Machine-learning estimates, not calculations

| Compound | Case | Method | Remark | Result |
|---|---|---|---|---|
| rock-salt MgO | Ge on Mg moving with a neighbouring V_Mg, q = -2 | ML-HSE06 | - | diffusion barrier 2.24 eV |
| β-Ga2O3 | interstitially diffusing B in charge state +1 | surrogate HSE06 | - | migration barrier 1.31 eV |
| crystalline InGaZnO4, with Ga and Zn ordered in rows | Fe_Ga-Zn_Ga pair | surrogate HSE06 | shallow levels aren't counted | ε(0/-1) above the valence band maximum 0.91 eV |
| θ-Al2O3 | vacancy-assisted Se on O sites (with V_O) [+2] | surrogate HSE06 | - | energy barrier for diffusion (excluding formation) 2.58 eV |